Estimates for ideal, clean interfaces

With ML-predicted r²SCAN+rVV10, we obtain for I-42d CaGeN2(001) on Ibam SiS2(110) an ideal work of separation (W_sep) of 0.4 J/m^2.